Within ML-r²SCAN+rVV10, Pnma ScAlO3(100) on top of I-42d ZnSiAs2(110) (remark: this method failed a lab check) is found to have a work of separation W_sep of 1.12 J m⁻². Within ML-r2SCAN meta-GGA, Sr2CuNi3Ge4 (space group P-4m2, no. 115) is found to have a modulus of rigidity of 44.0 GPa.